## Zn0.1875Cd0.8125S0.625Se0.375–AlAs1−xPx (x = 0.1875) heterointerface, pseudomorphic on GaAs(001)
ML-HSE06 with spin–orbit coupling results
remark: this method failed a lab check
hole barrier from the first layer into the second layer: -0.58 eV